Crystal & Symmetry & Functional & Remark & Result \\
\hline
amorphous Ge47Ba12Si12Se29 & - & ML-r²SCAN & a learned potential made the glass & static dielectric constant ε$_0$ 19.2 \\
LiGeAs & R3m & ML-r2SCAN+rVV10 & - & incompressibility 45.3 GPa \\
HoTiInHgTeO$_9$ & P2$_1$2$_1$2$_1$ & ML-HSE06 & 4f levels left out & estimated electronic band gap 3.48 eV \\
Co$_2$TiGe & Fm-3m & ML-r²SCAN & - & incompressibility 201 GPa \\
amorphous In60Si24Hf16 oxide & - & ML-r²SCAN & a learned potential made the glass & static dielectric constant ε$_0$ 13.4 \\
SmTiO$_2$N (013) surface & I2$_1$2$_1$2$_1$ & ML-r²SCAN & - & surface formation energy 1.45 J m⁻² \\
Ba24Nb15SbO64 & R3m & ML-HSE06 & - & estimated electronic band gap 5.27 eV \\
C$_9$H$_{10}$ClO$_{12}$Pr & P-1 & ML-HSE06 & 4f levels left out & estimated electronic band gap 3.93 eV \\
InGaS$_3$ (010) surface & Cc & ML-r2SCAN+rVV10 & - & surface formation energy 0.56 J m⁻² \\
InP$_{0.25}$As$_{0.75}$/Ga$_{0.0625}$Al$_{0.9375}$Sb heterojunction, (001) orientation, at the in-plane lattice constant of GaAs & - & ML-HSE06+SOC & this method failed a lab check & conduction-band offset (Al$_{0.9375}$Ga$_{0.0625}$Sb minus InAs$_{0.75}$P$_{0.25}$) 0.50 eV \\
Sr4Mn3Fe9Ge6 & P6422 & ML-r²SCAN & - & Drude plasma energy ħΩ_p 1.61 eV \\
Sc$_6$Ti$_{12}$CrN$_4$ (10-1) surface & Cm & ML-r²SCAN & - & surface formation energy 1.77 J m⁻² \\
HfSi/H-terminated diamond (111) interface & - & ML-r²SCAN & - & energy per unit interface area 1.05 J m⁻² \\
ScCu$_2$Si (170) surface & Cmcm & ML-r²SCAN & - & E$_{vac}$ − E$_F$ 3.84 eV \\
CaTi on amorphous HfO2 with 2 O/nm² between them & - & ML-r²SCAN & a learned potential made the glass; this method failed a lab check & effective metal work function 3.32 eV \\
Ca$_3$MoO$_5$ & P2$_1$ & ML-HSE06 & - & estimated electronic band gap 1.71 eV \\